A fitted model's guesses for possibly hypothetical materials

## Nb3FeB7 [Cmmm]
ML-DFT (r2SCAN) results
resistivity times mean free path: 16.8 ×10⁻¹⁶ Ω m²

## Sc5SnSbSe4S3 [R-3m]
ML-r²SCAN+rVV10 results
resistivity times mean free path: 40.7 ×10⁻¹⁶ Ω m²

## HfTaInC [P-3m1]
ML-DFT (r2SCAN) results
resistivity times mean free path: 25.8 ×10⁻¹⁶ Ω m²

## YSc3Ni2 [Pmc21]
ML-DFT (r2SCAN) results
resistivity times mean free path: 22.6 ×10⁻¹⁶ Ω m²

## V3Si4MoRh8 [Immm]
ML-DFT (r2SCAN) results
resistivity times mean free path: 27.3 ×10⁻¹⁶ Ω m²

## ScPt2Ag [Cmcm]
ML-DFT (r2SCAN) results
resistivity times mean free path: 17.1 ×10⁻¹⁶ Ω m²

## Pd4AgAu2 [P1]
ML-DFT (r2SCAN) results
resistivity times mean free path: 14.2 ×10⁻¹⁶ Ω m²

## Mn13Ga3 [Fd-3m]
ML-DFT (r2SCAN) results
resistivity times mean free path: 22.5 ×10⁻¹⁶ Ω m²

## Ac4AuTeS2 [P2/m]
ML-DFT (r2SCAN) results
resistivity times mean free path: 29.4 ×10⁻¹⁶ Ω m²

## CaAgPt5 [P4/mmm]
ML-DFT (r2SCAN) results
resistivity times mean free path: 10.1 ×10⁻¹⁶ Ω m²

## Ca3Zn [Cmcm]
ML-DFT (r2SCAN) results
resistivity times mean free path: 18.3 ×10⁻¹⁶ Ω m²

## Al2Zn18In3Ag12Au10 [Pmma]
ML-DFT (r2SCAN) results
resistivity times mean free path: 13.4 ×10⁻¹⁶ Ω m²

## Sr2CoMgAs4 [Amm2]
ML-DFT (r2SCAN) results
resistivity times mean free path: 33.7 ×10⁻¹⁶ Ω m²

## Ho6Ge3I5 [C2/m]
ML-r²SCAN+rVV10 results
resistivity times mean free path: 55.9 ×10⁻¹⁶ Ω m²

## Sr4AlSn8 [P1]
ML-DFT (r2SCAN) results
resistivity times mean free path: 35.1 ×10⁻¹⁶ Ω m²

## Ni12Si5 [I4/m]
ML-DFT (r2SCAN) results
resistivity times mean free path: 13.7 ×10⁻¹⁶ Ω m²

## Ba2GeIr [R3m]
ML-r²SCAN+rVV10 results
resistivity times mean free path: 24.7 ×10⁻¹⁶ Ω m²

## Mn2Te [Cmcm]
ML-DFT (r2SCAN) results
resistivity times mean free path: 31.2 ×10⁻¹⁶ Ω m²

## MnHfY2 [R-3m]
ML-DFT (r2SCAN) results
resistivity times mean free path: 26.4 ×10⁻¹⁶ Ω m²

## SrPt2As2 [P4/nmm]
ML-DFT (r2SCAN) results
resistivity times mean free path: 15.6 ×10⁻¹⁶ Ω m²

## Fe3Rh2Al [Cmmm]
ML-DFT (r2SCAN) results
resistivity times mean free path: 13.4 ×10⁻¹⁶ Ω m²

## MgTi3Mn2ZnSn2 [I-4]
ML-DFT (r2SCAN) results
resistivity times mean free path: 32.3 ×10⁻¹⁶ Ω m²

## MoRh8 [P-6m2]
ML-DFT (r2SCAN) results
resistivity times mean free path: 7.2 ×10⁻¹⁶ Ω m²

## Fe3Pt [Cmmm]
ML-DFT (r2SCAN) results
resistivity times mean free path: 9.3 ×10⁻¹⁶ Ω m²

## BaZn9Ga3 [C2/m]
ML-DFT (r2SCAN) results
resistivity times mean free path: 15.0 ×10⁻¹⁶ Ω m²

## CaTe2Sb [P4/mmm]
ML-r²SCAN+rVV10 results
resistivity times mean free path: 14.0 ×10⁻¹⁶ Ω m²

## ScHfCu2 [Fm-3m]
ML-DFT (r2SCAN) results
resistivity times mean free path: 10.6 ×10⁻¹⁶ Ω m²

## LiTa11Si24 [C2]
ML-DFT (r2SCAN) results
resistivity times mean free path: 29.6 ×10⁻¹⁶ Ω m²

## Ti3Nb2Co2 [C2/m]
ML-DFT (r2SCAN) results
resistivity times mean free path: 16.8 ×10⁻¹⁶ Ω m²

## AcTmMnGe3 [Pnma]
ML-DFT (r2SCAN) results
resistivity times mean free path: 42.1 ×10⁻¹⁶ Ω m²

## CrGa [Cmcm]
ML-DFT (r2SCAN) results
resistivity times mean free path: 28.2 ×10⁻¹⁶ Ω m²

## Ca3Ir2Pd2Sn4 [Immm]
ML-DFT (r2SCAN) results
resistivity times mean free path: 22.1 ×10⁻¹⁶ Ω m²